{"formula": "Hg2(OH)SCl", "sg": "R-3m", "xc": "ML-HSE06+D3", "estimated electronic band gap [eV]": 2.21}
{"formula": "a-S0.51As0.38Si0.11", "xc": "an ML model of a learned potential", "ρ [g/cc]": 2.76}